These calculated values have been blurred a little, so none is exact.

In the case of the MgSe0.8125Te0.1875/CdSe0.8125Te0.1875 heterojunction, pseudomorphic on GaSb(001), the electron barrier from the first layer into the second from approximate HSE06 + SOC is about -1.4 eV.
For the In0.1875Al0.25Ga0.5625As/In0.5625Al0.125Ga0.3125P heterojunction, pseudomorphic on GaAs(001), approximate HSE06 + SOC gives the electron barrier from the first layer into the second as about 0.08 eV.
Modelling the β-AlGaO3/β-Al0.25In0.25Ga1.5O3 heterojunction, pseudomorphic on β-Al0.5Ga1.5O3(010) with approximate dielectric-dependent hybrid + SOC, one finds that the electron barrier from the first layer into the second is -1.2 eV.
The approximate HSE06 + SOC functional places the electron barrier from the first layer into the second for the Al0.125Ga0.875As0.5625P0.4375/In0.375Ga0.625As0.125P0.875 heterojunction, pseudomorphic on GaAs(001) at about -0.14 eV.
